Provenance: each value below was estimated by a machine-learned model emulating the named method, and none was calculated or measured. Some random noise has been added.

In the case of Re on Ge's site next to vanadium on Ge's site in zinc-blende SiGe (F-43m, an ordered alloy), the E$_{b}$ (neutral pair from neutral constituents, positive means attraction) from ML-estimated hybrid DFT (HSE06) is 1.1 eV.
Evaluating the relaxed interfacial work of separation for the TiN (001)/WB (112) boundary decorated with 2.6 boron atoms per square nanometre (remark: not checked against measurements) with ML-estimated DFT (r2SCAN) gives about 1.7 J/m².
Property: complex binding energy (positive = bound) for neutral pair from neutral constituents; system: Pd_i–F_i in zinc-blende ZnS; ML-estimated hybrid DFT (HSE06) value: about 2.8 eV.
Q: What is the ML-estimated hybrid DFT (HSE06) pair dissociation energy (energy needed to split the neutral pair into isolated neutral defects) for an adsorbed tungsten atom paired with substitutional beryllium on the Mo site at nearest-neighbour distance in monolayer MoS2? A: about 5.15 eV.
Turning to a pair made of a chlorine interstitial defect and yttrium on a lattice site in diamond cubic Si, the ML-estimated hybrid DFT (HSE06) pair binding energy for neutral pair from neutral constituents (positive = bound) amounts to 2.27 eV.
The predicted segregation energy (best interface site versus semiconductor bulk, negative values favour pile-up) for the S_i defect at the Si (001) face beneath a layer of a-Zr0.7La0.3O1.85 (remark: an idealized interface; a learned potential made the glass), using ML-estimated DFT (r2SCAN), is -1.7 eV.
The ML-estimated hybrid DFT (HSE06) interstitial binding energy (relative to the existing neutral cluster and a distant neutral interstitial, positive if bound) for Ge (germanium) containing a single chromium interstitial attached to a vacancy decorated with one Se on adjacent substitutional sites is 2.95 eV.
